formula & space group & case & theory & remark & result \\
\hline
SrBAlTiO$_6$ & F$\bar{4}$3m & - & ML-HSE06 & without LO-TO splitting & top zone-centre optical mode 1039 cm-1 \\
Y4ZrCo2GeSe11 & P21 & (100) surface & ML-r2SCAN+rVV10 & - & surface energy per unit area 0.8 J m⁻² \\
Pd$_3$Al & I4/mmm & Pd_Al + Al_Pd antisite pair, charge: 0 & ML-r²SCAN & - & swap energy ΔE$_{swap}$ for two nearby atoms 1.3 eV \\
B2 TbZn(100)/cubic Cu$_3$VS$_4$(110) interface & - & - & ML-r2SCAN+rVV10 & this method failed a lab check & work of separation W$_{sep}$ 2.5 J m⁻² \\
AlNaGeO$_4$ & I$\bar{4}$ & - & ML-r²SCAN & - & m$_h$* 7 m₀ \\
In0.1875Al0.8125As/In0.1875Al0.8125As0.8125P0.1875 on GaAs(001) & - & - & ML-HSE06 + SOC & this method failed a lab check & valence band step from In$_{0.1875}$Al$_{0.8125}$As$_{0.8125}$P$_{0.1875}$ to In$_{0.1875}$Al$_{0.8125}$As 0.1 eV \\
R-3m Bi2Se3(0001) on P63mc ZnO(10-10) & - & - & ML-r2SCAN+rVV10 & this method failed a lab check & work of separation W$_{sep}$ 0.5 J m⁻² \\
ZrO$_2$ with a crystalline Mo$_3$Ga metal gate, interfacial oxygen 4.5 nm⁻² & - & - & ML-r²SCAN & a learned potential made the glass & rigid work of separation 2.8 J m⁻² \\
VZr$_6$Ge$_2$ & P2/m & - & ML-r²SCAN & - & resistivity ρ at 300 K 146 μΩ cm \\
Na$_2$B$_5$C$_2$N$_3$ & C2 & - & ML-r²SCAN & - & compression modulus 114 GPa \\
Rh$_2$Y$_6$C & P2$_1$/c & neutral missing carbon atom, carbon-rich environment & ML-r²SCAN & - & formation energy E$_f$ 1.0 eV \\
(1 2 3)-oriented ZnPd$_5$Mg$_6$ surface & Immm & - & ML-r²SCAN & - & surface energy per unit area 1.1 J m⁻² \\
(3 1 1)-oriented Ni$_2$Ta$_3$Ge surface & Fd$\bar{3}$m & - & ML-r²SCAN & - & WF 4.2 eV \\
melt-quenched amorphous Ga$_{0.44}$Si$_{0.32}$Ge$_{0.24}$O$_{1.78}$ & - & - & ML-r2SCAN+rVV10 & a learned potential made the glass & modulus of elasticity 67 GPa \\
Cu(001) on ZrO2(101) (tetragonal zirconia structure) & - & - & ML-r2SCAN+rVV10 with HSE06 band edges & - & Schottky barrier Φ$_n$ 1.6 eV \\
melt-quenched amorphous Ga$_{0.11}$As$_{0.13}$Sb$_{0.22}$Se$_{0.54}$ & - & - & ML-HSE06 & a learned potential made the glass & predicted electronic gap not counting tail states 1.9 eV \\
IrSbTe & P2$_1$/c & calculated at 300 K & ML-r²SCAN & - & lattice contribution to thermal conductivity in the isotopically pure limit 19 W/(m K) \\
NiAl(110) on Li3PO4(010) (lithiophosphate structure) & - & - & ML-r2SCAN+rVV10 with HSE06 band edges & - & Schottky barrier Φ$_n$ 4.2 eV \\
monolayer α-In2Se3 (octahedral In down) on Ta2Se & - & - & ML-r2SCAN+rVV10 with HSE06 band edges & this method failed a lab check & Schottky barrier Φ$_n$ -0.4 eV \\
cesium nickel trichloride (CsNiCl$_3$) & P6$_3$/mmc & (10$\bar{1}$0) surface plane & ML-r2SCAN+U & - & surface energy per unit area 0.1 J m⁻² \\
RbLiLa2O4 & Cmcm & (001) surface & ML-r²SCAN & - & IP 4.1 eV \\
HfO$_2$ with a BePt metal gate & - & - & ML-r²SCAN & a learned potential made the glass; this method failed a lab check & effective gate work function φ$_m$,eff 4.1 eV \\
Sn(101)/PtTe$_2$ monolayer & - & - & ML-r2SCAN+rVV10 with HSE06 band edges & this method failed a lab check & Schottky barrier Φ$_n$ 0.7 eV \\
NbFeCd$_2$O$_6$ & P$\bar{1}$ & - & ML-r2SCAN+U & - & m$_h$* 4 m₀ \\
(1 0 1)-oriented AlNi$_2$Zr$_5$ surface & I4/mmm & - & ML-r²SCAN & - & surface energy per unit area 1.8 J m⁻² \\
Si8C8H3 & P63 & (10-10) surface & ML-r²SCAN & - & IP 5.0 eV \\
Be$_2$Hg$_3$Cu$_{10}$Pb$_5$S$_{20}$ & C2 & - & ML-r²SCAN & - & compression modulus 67 GPa \\
Ni$_2$ZnAgF$_8$ & C2/m & - & ML-r2SCAN+U+rVV10 & - & m$_h$* 5 m₀ \\
Ru(0001) on AlF3(01−12) (rhombohedral trifluoride structure) & - & - & ML-r2SCAN+rVV10 & this method failed a lab check & work of separation W$_{sep}$ 0.5 J m⁻² \\
CoN4 & P-1 & - & ML-r²SCAN & - & resistivity ρ at 300 K 47 μΩ cm \\
Y6Zr2N7 & Pc & - & ML-r²SCAN & - & compression modulus 165 GPa \\
Al$_3$Rh$_5$ & I4/mcm & Al_Rh + Rh_Al antisite pair, charge: 0 & ML-r²SCAN & - & swap energy ΔE$_{swap}$ for two nearby atoms 1.2 eV \\